# Learned estimates of DFT results for materials that may not exist (not first-principles results)

[ML-r²SCAN] bismuth tantalum oxide BiTaO₄ (space group P1̄), temperature: 300 K: κL (isotopically pure) = 1.9 W m⁻¹ K⁻¹
[ML-r2SCAN+rVV10 with HSE06 band edges] Nb(110) on a SrMoO₄(112) substrate: n-type Schottky barrier = 0.7 eV